Q: What does ML-r2SCAN give for SrMgCuSn2 (space group P4/nmm)?
A: The G is 29.3 GPa.